Estimated by a model fitted to DFT

crystal  method  remark  work of separation [J/m²]
Pm-3m TmIn3(110) on Fd-3m La2Hf2O7(110)  ML-predicted r²SCAN+rVV10  this method failed a lab check: work of separation  1